Predictions of a model fitted to DFT for materials that may not exist (not first-principles results)

## triclinic DyAlWO6 in #1
ML-r2SCAN results
bulk modulus B0: 170 GPa

## tetragonal MnAl10Zn2Ni2 in #87
ML-r2SCAN results
intraband plasma frequency: 3.91 eV

## Sc3Rh7P4 in C2/m, (310) surface
ML-r2SCAN results
r2SCAN-calculated adsorption energy E_ads for H2O: -0.96 eV

## CaWO4(112)–In(101) interface
ML-r²SCAN+rVV10 with HSE06 band edges results
electron barrier height: 1.05 eV

## orthorhombic BaPd5Si2 in #71, (015) surface
an ML model of the study of adsorption in HSE06 (starting from r²SCAN+rVV10's structures) results
HSE06 adsorption energy of CH3: 0.55 eV

## orthorhombic Y2CoGe6 in #65
ML-r2SCAN results
elastic shear modulus: 61 GPa

## two-layer ZnBr2 slab
ML-r²SCAN+rVV10 results
remark: this method failed a lab check
work of separation: 0.189 J m⁻²

## rhombohedral PbSrRu2O8 in #148
ML-r2SCAN results
formation energy from the elements: -1.40 eV per atom

## Pt(111)–single-layer BiOCl interface
ML-r²SCAN+rVV10 results
work of separation without relaxation: 0.46 J m⁻²

## tetragonal lithium monouranate (Li2UO4) in #139, (110) surface
ML-r2SCAN results
E_vac − E_VBM: 6.45 eV

## Sr3Ir in Cmcm, Ir and Sr on each other's sites, charge: 0
ML-r2SCAN results
site-exchange energy for two neighboring atoms: 3.78 eV

## hexagonal Cd3Ag4Ge2 in #187, (30-31) surface
ML-r2SCAN results
work function: 4.26 eV

## monolayer BiOCl on Au(111)
ML-r²SCAN+rVV10 with HSE06 band edges results
remark: this method failed a lab check
electron barrier height: 0.13 eV

## tetragonal Zn3GeAs2S2 in #115
ML-HSE06 results
predicted bandgap: 1.16 eV

## In0.625Ga0.375As0.6875P0.3125/In0.9375Al0.0625As0.375P0.625 interface, strained to In0.25Al0.75As (001)
ML-HSE06 with spin–orbit coupling results
remark: this method failed a lab check
valence band offset ΔEv (positive if lower in In0.9375Al0.0625As0.375P0.625): 0.12 eV

## Rb2TaSnSe4 in Fddd, (001) surface
ML-r2SCAN results
γ_surf: 0.09 J m⁻²

## hexagonal Zn7SCl12 in #177
ML-r²SCAN+rVV10 results
electron effective mass: 0.39 m_e

## tetragonal HfP2Se6 in #139
ML-r2SCAN results
ion-clamped dielectric constant (r²SCAN): 6.77

## HfSiS–single-layer SnS interface
ML-r²SCAN+rVV10 with HSE06 band edges results
remark: this method failed a lab check
electron barrier height: 1.60 eV

## Re3Ir/a-SiO2
ML-r2SCAN results
remark: a learned potential made the glass
ideal work of separation with unrelaxed surfaces: 1.06 J m⁻²

## Ga14Ti5S81 glass
ML-r2SCAN results
remark: a learned potential made the glass
static k value: 8.0

## tetragonal Rb2ThI5Cl in #107
ML-r²SCAN+rVV10 results
predicted bandgap: 3.28 eV

## trigonal CaZnVF6 in #163
ML-r²SCAN+U and HSE06 results
static dielectric constant ε0: 6.26

## Li2FeF4 in Pmmm
ML-r²SCAN+U results
remark: without LO-TO splitting
highest optical phonon frequency at Γ: 512 cm⁻¹